# ML estimates for materials that may not exist

Within ML-r2SCAN, triclinic Cu$_{3}$CoTe [#2] is found to have a bulk modulus of 65 GPa.
Within ML-r2SCAN+rVV10, tetragonal Ga$_{2}$In$_{2}$BaAs$_{2}$F [#129] is found to have a bulk modulus of 51.6 GPa.
Within ML-r2SCAN, orthorhombic BiOF [#62] is found to have a bulk modulus of 67 GPa.
tetragonal Ga$_{2}$Rh$_{4}$IrCr [#123] was studied in ML-r2SCAN, where its bulk modulus equals 235 GPa.